Surrogate-model predictions

[surrogate r2SCAN+rVV10] bcc Nb(111) on top of orthorhombic Si₂N₂O(110) (remark: this method failed a lab check: work of separation): work of separation (WoS) = 2.8 J/m^2
[surrogate r2SCAN+rVV10] rutile IrO₂(110) on top of cubic DyH₂(111): work of separation (WoS) = 4.1 J/m^2
[surrogate r2SCAN+rVV10] I-4 Cu2ZnSnS4(100) on Pm-3m K3OI(100): work of separation (WoS) = 1.2 J/m^2
[surrogate r2SCAN+rVV10] I-42m Cu2CdSnTe4(001) on R-3 Ba2BiSbO6(01-12): work of separation (WoS) = 0.8 J/m^2
[surrogate r2SCAN+rVV10] rock-salt NdSb(100) on top of β′-NbRu(101): work of separation (WoS) = 2.4 J/m^2
[surrogate r2SCAN+rVV10] tetragonal Cs₂HgO₂(101) on top of monoclinic Nb₂O₅(001): work of separation (WoS) = 0.3 J/m^2
[surrogate r2SCAN+rVV10] hcp Os(101̄0) on top of tetragonal PdHg(101): work of separation (WoS) = 3.2 J/m^2
[surrogate r2SCAN+rVV10] rhombohedral Bi₄Se₃(0001) on top of cubic BaF₂(110) (remark: this method failed a lab check: work of separation): work of separation (WoS) = 0.2 J/m^2
[surrogate r2SCAN+rVV10] L12 Ni₃Si(110) on top of hexagonal Re(101̄1): work of separation (WoS) = 5.5 J/m^2
[surrogate r2SCAN+rVV10] bcc V(110) on top of trigonal PtS₂(0001) (remark: this method failed a lab check: work of separation): work of separation (WoS) = 2.9 J/m^2
[surrogate r2SCAN+rVV10] Pm-3m CuAu3(100) on Pnma BaH2(001) (remark: this method failed a lab check: work of separation): work of separation (WoS) = 1.5 J/m^2
[surrogate r2SCAN+rVV10] cubic SrHg(100) on top of rhombohedral NaYS₂(0001) (remark: this method failed a lab check: work of separation): work of separation (WoS) = 0.6 J/m^2